Rough figures, taken from calculations and perturbed at random.

According to approximate r2SCAN with HSE06 band edges, the hole barrier for a Rh<sub>2</sub>Ge/Ga<sub>2</sub>AsSb(001) Schottky junction (remark: this method failed a lab check: a barrier's change between two contacts on one III–V crystal; this method failed a lab check: a barrier's change between two nitrides or other such compounds on Si or Ge) equals 0.46 eV.
In the approximate DFT-HSE06 description of the V<sub>Si</sub>-Bi<sub>Si</sub> associate in Si-I (remark: at or just beyond a band edge in HSE06), the transition level above valence band (+2/+1) is 0.0 eV.
With approximate DFT-r2SCAN, the lowest energy found relative to the nearest pair (charge 0, 4.31 Å apart) for the Y<sub>Zr</sub>-F<sub>O</sub> associate in monoclinic ZrO<sub>2</sub> is 0.15 eV.
Within the approximate DFT-HSE06 approximation, the binding energy (positive if they attract) (between neutral defects) for Ca on Al's site next to interstitial H in wurtzite AlN (P63mc) takes the value 4.31 eV.
Next is N on O's site next to N on O's site in HfSiO4 (I41/amd), where approximate DFT-HSE06 puts the metastable transition level below conduction band (0/-1) at about 3.06 eV.
The table lists the approximate DFT-HSE06 binding energy (positive if they attract) (Fermi level at the conduction band's bottom) for S on O's site next to a vacancy of Hf in monoclinic HfO2 (P21/c) (remark: S_O–v_Hf can rearrange into a lower defect; v_Hf(-4) may not be converged) as about 1.60 eV.
For a substitutional gallium impurity at the amorphous-Co<sub>0.50</sub>Si<sub>0.50</sub>-on-Si contact (sample 1, atomic plane 1, Si site 2, first shell of 3 Co and 4 Si), the approximate r2SCAN (VASP, relaxed) shift of the electron barrier is about 0.03 eV.
When the In<sub>0.5</sub>Ga<sub>0.5</sub>P-on-GaAs(001) heterointerface is treated with approximate DFT-r2SCAN, the conduction band offset (In0.5Ga0.5P less GaAs) is about 0.2 eV.
Approximate LDA (VASP, on a learned potential's structure, mesh ang: 32) predicts the segregation energy per defect for the Ru(10-11) GB with S_Ru at the compressed site to be about -1.52 eV.
In this work, the hole barrier from the first layer into the second for the CdTe<sub>0.3125</sub>S<sub>0.6875</sub>/Hg<sub>0.125</sub>Cd<sub>0.6875</sub>Mg<sub>0.1875</sub>Se heterojunction, coherently strained to (001)-oriented CdS<sub>0.125</sub>Se<sub>0.875</sub> at the approximate HSE06+SOC level is about 0.4 eV.
Using approximate DFT-r2SCAN, we find that the lowest energy found relative to the nearest pair (charge -3, 3.93 Å apart) for the V<sub>Ge</sub>-F<sub>O</sub> associate in rutile GeO<sub>2</sub> (P4<sub>2</sub>/mnm) (remark: F_O–v_Ge can rearrange into a lower defect) is 1.6 eV.
Method: approximate DFT-HSE06; property: binding energy (positive if they attract) (Al_Sn(-1) + Nb_Sn(+1) → Al_Sn–Nb_Sn(0)); structure: the Nb<sub>Sn</sub>-Al<sub>Sn</sub> associate in tetragonal rutile SnO<sub>2</sub>; value: 0.5 eV.
As for the cubic PbSe(110)/cubic GaN(110) heterointerface, the conduction offset (film less substrate) with approximate r2SCAN+rVV10 with HSE06 band edges comes out at about -1.62 eV.
The approximate r2SCAN (VASP, relaxed) segregation energy from the bulk for As for Si in plane 4 (site 1, with 4 Si as neighbours) at a contact of amorphous Ti0.33Si0.67 on Si, sample 4 is -0.9 eV.
Note on Se substituting for Si in plane 1 (site 1, 4 Si neighbors) at the a-Ni<sub>0.50</sub>Si<sub>0.50</sub>/Si interface, sample 3: shift of the electron barrier with approximate r2SCAN (Ansatz, on VASP's structure) is about -0.6 eV.
